Calculated results with some random noise added

{"formula": "4H-silicon carbide", "sg": "P6₃mc", "case": "C_Si-Mg_Si complex", "xc": "approximate HSE06 hybrid DFT", "complex binding energy for (C_Si-Mg_Si)⁰ formed from C_Si⁰ + Mg_Si⁰ (> 0 is attractive) [eV]": 0.51}
{"formula": "monoclinic hafnia", "sg": "P2₁/c", "case": "Al_Hf-Zr_Hf complex", "xc": "approximate HSE06 hybrid DFT", "complex binding energy for neutral defects (> 0 is attractive) [eV]": -0.24}